Calculated results with some random noise added

compound; space group; system; functional; remark; result
baddeleyite (zirconium dioxide); -; vacancy–Sr defect pair (V_O–Sr_Zr); approximate HSE06; -; transition level below conduction band (0/-1) 0.69 eV
3C-silicon carbide; -; H–C defect pair (H_i–C_Si); approximate HSE06; -; binding energy (positive if they attract) (C_Si(0) + H_i(+1) → C_Si–H_i(+1)) 1.4 eV
baddeleyite-type hafnia; -; W–Sn defect pair (W_Hf–Sn_Hf); approximate HSE06; -; binding energy (positive if they attract) (between neutral defects) -0.07 eV
β-gallium(III) oxide; C2/m, No. 12; V_Ga-mediated B_Ga diffusion, -3 charge state; approximate r2SCAN; -; migration barrier (along [0 1 0]) 2 eV
GeO2; P42/mnm; Ar migration by the interstitial mechanism, rutile, charge 0; approximate r2SCAN; -; migration barrier (along [0 0 1]) 0.34 eV
zinc(II) oxide; -; In–Cl defect pair (In_Zn–Cl_O); approximate HSE06; -; binding energy (positive if they attract) (Fermi level at the valence band's top) -1.04 eV
2H-MoS2; P63/mmc; F on S's site next to Re on Mo's site; approximate HSE06; the donor level of Re_Mo is probably too deep; binding energy (positive if they attract) (between neutral defects) 0.82 eV
theta-Al2O3; C2/m; Mg on Al's site next to Si on Al's site; approximate HSE06; -; binding energy (positive if they attract) (Mg_Al(0) + Si_Al(+1) → Mg_Al–Si_Al(+1)) 0.07 eV
HZO; Pc, No. 7; La–C defect pair (La_Zr–C_O), ordered alloy structure; approximate HSE06; -; binding energy (positive if they attract) (between neutral defects) 3.11 eV
molybdenum; -; V_Mo-mediated Si_Mo diffusion; approximate r2SCAN; -; migration barrier (in all three dimensions) 1.31 eV
gallium(III) nitride; -; In–C defect pair (In_Ga–C_N); approximate HSE06; -; binding energy (positive if they attract) (C_N(0) + In_Ga(0) → C_N–In_Ga(0)) 0.27 eV
magnesia; -; Ti–Sc defect pair (Ti_Mg–Sc_Mg); approximate HSE06; -; binding energy (positive if they attract) (Sc_Mg(+1) + Ti_Mg(+1) → Sc_Mg–Ti_Mg(+2)) -0.49 eV
silicon; -; C–Ge defect pair (C_i–Ge_Si); approximate HSE06; -; transition level above valence band (0/-1) 1.06 eV
aluminum nitride; -; S–Be defect pair (S_N–Be_Al); approximate HSE06; -; transition level above valence band (+1/0) 0.39 eV
cubic yttria; Ia-3, No. 206; Zr–Hf defect pair (Zr_Y–Hf_Y); approximate HSE06; -; binding energy (positive if they attract) (between neutral defects) 0.51 eV
gallium(III) arsenide; -; vacancy–C defect pair (V_As–C_As); approximate HSE06; -; transition level above valence band (0/-2) 0.98 eV